Approximate values from a learned model for real and hypothetical materials.

At the ML-r2SCAN+rVV10 with HSE06 band edges level, RuAl(110) on SrF2(110) (fluorite structure) shows an n-type barrier height of 3.51 eV.
At the ML-r2SCAN level, MgSc2AlIr3Pt in Pc shows a formation energy of -0.99 eV atom⁻¹.